The following values are all machine-learning estimates of the named functional's results, rather than calculations or measurements. Some random noise has been added.

Evaluating the binding energy (cost of moving the two defects far apart, all species neutral) for one Mn atom in an interstitial position directly beside one H atom in an interstitial position in SiGe (F-43m) with ML-predicted HSE06 gives 1.84 eV.
The value we adopt for the ML-predicted HSE06 capture energy (drop in energy on adding one neutral interstitial to the neutral cluster) of the complex formed when Cl at an interstitial site joins a vacancy whose nearest neighbours include four Be in Si is 5.90 eV.
The neutral complex binding energy for a vacancy left by a missing Ge atom and an interstitial vanadium atom on neighbouring sites in SiGe, ordered as zinc blende (the real alloy is random), according to ML-predicted HSE06, is about 2.7 eV.
This section concerns the defect in Ge (Fd-3m) made by adding the H interstitial to the Si4V cluster, whose attachment energy (one extra neutral interstitial joining a neutral cluster, positive if bound) in ML-predicted HSE06 is 1.9 eV.
The neutral-pair binding energy obtained with ML-predicted HSE06 for SiGe with Ag on the Ge sublattice sitting right next to O at an interstitial site is 0.8 eV.
